| Formula | Method | Remark | Density ρ [g cm⁻³] |
|---|---|---|---|
| amorphous Al₂O₃-ZrO₂-HfO₂ (36.1 mol% Al₂O₃ and 27.2 mol% HfO₂, balance ZrO₂) | ML-r2SCAN+rVV10 | a learned potential made the glass | 5.39 |